This document contains no calculations or measurements, only machine-learned estimates of what each named method would give. Some random noise has been added.

Result for the Pt(111)/rutile-structured TiO2(110) interface with an amount of O equivalent to 3/4 ML (remark: this method failed a lab check: a work of adhesion's change between two substrates), ML-r2SCAN+rVV10 level, separation energy per unit area (after relaxation, impurity kept on the side that minimizes the energy): 0.77 J/m^2.
Going by ML-r2SCAN meta-GGA, the interface segregation energy for the In_Si substitutional defect located at the Si(111)/Pt2Ga3 (relaxed from COD 7221119) boundary (remark: an idealized interface) should be -1.5 eV.
Modelling interstitial Pd next to In on the Al site in zinc-blende aluminum arsenide with ML-HSE06 hybrid DFT, one finds that the binding energy Eb (neutral pair from neutral constituents, > 0 is attractive) is 0.7 eV.
We consider substitutional N where ZrGe meets Si(100) (remark: an idealized interface), for which the ML-r2SCAN meta-GGA segregation energy per dopant atom is about -2.7 eV.
The entry for interstitial O located at the Si(100)/RhBi (relaxed from COD 9008914) boundary (remark: an idealized interface) records the ML-r2SCAN meta-GGA bulk-to-interface segregation energy as -0.74 eV.
Within ML-HSE06 hybrid DFT, the E_b for neutral pair from neutral constituents (positive if bound) for a complex of a C interstitial defect and a substitutional Ca impurity at the Si site in zinc blende Si0.5Ge0.5 (alloy in an ordered configuration) comes to 1.96 eV.
Entry for Ga on a host lattice site placed at the Eu-on-Si(100) interface (remark: an idealized interface): ML-r2SCAN meta-GGA bulk-to-interface transfer energy (dopant energy at the best interface site minus that in the semiconductor) = about -1.18 eV.
For a system consisting of Cu on Si's site next to interstitial Na in diamond cubic Si (Fd-3m), the ML-HSE06 hybrid DFT pair binding energy for neutral defects (positive if bound) is 1.6 eV.
The bulk-to-interface segregation energy for a substitutional B atom at the junction of NbGe2 (CrSi2 type) and Si(100) (remark: an idealized interface), according to ML-r2SCAN meta-GGA, is -0.07 eV.
The predicted E$_b$ (neutral defects, isolated defects minus complex) for the Ru–As complex ($\mathrm{Ru_{Ge}}$–$\mathrm{As_{Ge}}$) in α-germanium, using ML-HSE06 hybrid DFT, is 1.3 eV.
The ML-r2SCAN meta-GGA work of separation after relaxation for a layer of TiAl(101) on a substrate of ZrO2-terminated BaZrO3(001) with a sheet density of 1.1e15 S atoms per cm² sandwiched between them (remark: not checked against measurements) is 0.22 J/m^2.
The ML-HSE06 hybrid DFT value of the binding energy (positive if they attract) (between neutral defects) for the germanium vacancy paired with a strontium-for-silicon substitution in zinc-blende SiGe (chemically ordered alloy) is 3.0 eV.
Property: total binding energy (fully separated minus clustered, neutral charge states throughout); system: a dopant-vacancy complex of composition Zn3GaV in Si (elemental silicon); ML-HSE06 hybrid DFT value: 6.6 eV.
Question: For S on a host lattice site where PtAl2 meets Ge(100) (remark: an idealized interface), what is the interfacial segregation energy in ML-r2SCAN meta-GGA? Answer: -1.9 eV.
